These calculated values have been blurred a little, so none is exact

approximate r2SCAN run on CdTe (F-43m), Mg_i, q = +2, zinc-blende finished: migration energy (in all three dimensions) = 0.32 eV